Estimated by a model fitted to DFT

[estimated r²SCAN+rVV10] TbZn(100) deposited on SrZn2P2(0001) (remark: this method failed a lab check: work of separation): work of separation = 2.2 J/m^2